Output of a DFT surrogate (not calculations)

* AuK4O (#63): ML-r2SCAN+rVV10 avg. Im ε_inter for λ from 800 to 2500 nm 4.6
* MoK3I6 (#227): ML-r2SCAN+U+rVV10 largest sphere-integrated spin magnetisation 2.58 Bohr magnetons
* Ba5TeSe3S (#107): ML-GW (G0W0 from r2SCAN) estimated minimum vertical band gap in the presence of SOC 3.08 eV
* AgIn8Nb2 (C2/m): ML-r2SCAN small-sphere absorption in water over the 700–1350 nm range 3.77 μm²/μm³